These calculated values have been blurred a little, so none is exact

bulk 2H-tungsten(IV) sulfide in P63/mmc, hexagonal, Na diffusing interstitially, charge state +1; approximate r²SCAN (remark: r2SCAN's barrier changed by -0.16 eV from the smaller supercell to the larger, so it may not be converged in the cell's size); migration barrier (within the (0 0 1) plane): 0.94 eV
rutile tin(IV) oxide in P42/mnm, tetragonal, diffusion of Sn-site Ga via Sn vacancies, charge state -5; approximate r²SCAN (remark: r2SCAN's barrier changed by -0.32 eV from the smaller supercell to the larger, so it may not be converged in the cell's size; The guest and the vacancy have formal charges of one sign, so they may repel, and be kept together only by the definition); migration barrier (along [0 0 1]): 2.5 eV